Q: What does ML-r2SCAN meta-GGA give for Lu₂O₅Se₂Ti₂ (I4/mmm) (at a temperature of 300 K)?
A: The lattice contribution to thermal conductivity in the isotopically pure limit is 5.8 W m-1 K-1.

Q: What does ML-r2SCAN meta-GGA give for HgIn₂P₂Se₂ (R3m)?
A: The mean κ_lat at room temperature with no phonon–isotope scattering (r2SCAN phonon BTE) is 1.78 W m-1 K-1.

Q: What does ML-r2SCAN meta-GGA give for a neutral silicon-site vacancy in FeIr₄Si₃Y₂ (P-4m2) (Si-rich)?
A: The defect formation energy is 3.06 eV.

Q: What does ML-r2SCAN+rVV10 give for Au(001) in contact with V₂O₅(001) (remark: this method failed a lab check)?
A: The ideal work of separation is 0.56 J m-2.

Task: estimate the ML-r2SCAN and r2SCAN+rVV10 result for BaSrSeTe (R3m).
Answer: total (electronic + ionic) dielectric constant 10.8

Task: estimate the ML-r2SCAN meta-GGA result for Nd₂Si₄U₃ (010) (Pnma).
Answer: work function φ 3.61 eV

Q: What does ML-r2SCAN meta-GGA give for N₄OSi₃Zn (Cc) (at a temperature of 300 K)?
A: The lattice contribution to thermal conductivity in the isotopically pure limit is 25.4 W m-1 K-1.

Task: estimate the ML-r2SCAN+rVV10 with HSE06 band edges result for the cubic KTaO₃(110)/tetragonal Ga₂AsP(100) [zincblende (110)] heterojunction.
Answer: valence band offset ΔEv (positive if lower in Ga₂AsP) -3.69 eV